Estimates, from a fitted model

Columns: ML-estimated volume per atom [Å³]; ML-estimated modulus of elasticity [GPa]; ML-estimated Debye temperature [K]; ML-estimated compression modulus [GPa]
Mg3Cu4PHSe6 19.29 62 249 52
Rb6Bi4O9 22.6 34.1 173 25.7
H2RuSC2O3 13.87 23.3 245 13.9
Ti3CuH8N2O6 8.76 92 516 65
CdSnSb2 (#122) 33.9 48.4 196 47.8
Ag3TaO4 14.20 48.0 195 93
Au8Nd7Sb10 24.5 105 228 82
La2MgNiO6 11.53 188 461 150
NaMnH5Ta2P2O6 12.13 75 334 55
C16H34ClInY4 10.14 21.8 312 16.2
C6H6N2O4Sr 10.61 28.4 319 20.2
Ba4Mn3Cl2O8 16.54 95 321 80
Ge6H2Br2Cl3ON 22.3 20.5 178 16.2
CoH4Cl18O2F4 22.1 11.3 165 8.9
LaInSi2PbO8 13.52 126 388 110
Gd6Ta4Sb43 27.3 78 215 59